| crystal | symmetry | functional | remark | result |
|---|---|---|---|---|
| amorphous 38.7In2O3–54MgO–7.3P2O5 (mol%) | - | ML-r²SCAN with HSE06's shift | a learned potential made the glass; this method failed a lab check | predicted optical band gap (Tauc) 2.90 eV |
| Ba4AuSn11O16 | P1 | ML-r²SCAN | - | E_form -1.74 eV/atom |
| HfMo | Imma | ML-r²SCAN | - | intrinsic resistivity at 300 K 23.8 μΩ cm |
| cubic ScAl3(100) on a hexagonal TiB2(10-12) substrate | - | ML-r²SCAN+rVV10 | this method failed a lab check | ideal work of separation 3.55 J/m2 |